Estimates from a network trained on simulations for materials that may not exist (not first-principles results):

* Ba5Ru2O9F2 in P63/mmc, no. 194: ML-r2SCAN (remark: without LO-TO splitting) top optical phonon 758 cm-1
* BaAgZnO3 in P21/c, no. 14: ML-HSE06 predicted band gap 1.68 eV
* NiAl(110) coating on CaSnO3(001) (orthorhombic perovskite structure): ML-r²SCAN+rVV10 with HSE06 band edges electron barrier 0.45 eV
* B2SiO5 in Pnnm, no. 58, neutral V_{Si}, Si-rich growth conditions: ML-r2SCAN defect formation energy 14.14 eV